Task: estimate the ML model of a dielectric-dependent hybrid + spin-orbit coupling result for the Sr0.5Pb0.5Sn0.75Ti0.25O3/Ag0.5K0.5NbO3 interface grown on Sr0.5Pb0.5Sn0.75Ti0.25O3(001) (remark: this method failed a lab check).
Answer: electron barrier from the first layer into the second -1.61 eV

Task: estimate the ML model of a dielectric-dependent hybrid + spin-orbit coupling result for the BiGaO3/PbTiO3 interface grown on LSAT(001) (remark: this method failed a lab check).
Answer: electron barrier from the first layer into the second -0.64 eV

Task: estimate the ML model of a dielectric-dependent hybrid + spin-orbit coupling result for Ba0.5Ca0.5TiO3/SrTiO3 on K0.5Na0.5NbO3(001) (remark: this method failed a lab check).
Answer: electron barrier from the first layer into the second 0.12 eV

Q: What does an ML model of a dielectric-dependent hybrid + spin-orbit coupling give for the β-Al0.75In0.5Ga0.75O3/β-Ga0.75Al1.25O3 interface grown on β-Al0.5Ga1.5O3(−201) (remark: this method failed a lab check)?
A: The electron barrier from the first layer into the second is 0.93 eV.